Surrogate-model predictions

Formula, Symmetry, Case, Theory, Eb for (Mg_Sn-Hᵢ) (q = -1) formed from Mg_Sn (q = -2) + Hᵢ (q = +1) (positive = bound) [eV]
rutile SnO₂, "P4₂/mnm, No. 136", Mg dopant on a Sn site neighboring H at an interstitial site, ML-predicted DFT-HSE06, 1.41